{"formula": "Ge/Hg0.1875Mg0.8125S0.6875Se0.3125 on GaAs(001)", "xc": "ML-HSE06 + spin-orbit coupling", "remark": "this method failed a lab check", "conduction band step from the first layer to the second layer [eV]": -0.10}
{"formula": "GaSb/In0.6875Al0.3125As0.6875P0.3125, pseudomorphic on GaSb(110)", "xc": "ML-HSE06 + spin-orbit coupling", "remark": "this method failed a lab check", "conduction band step from the first layer to the second layer [eV]": -0.62}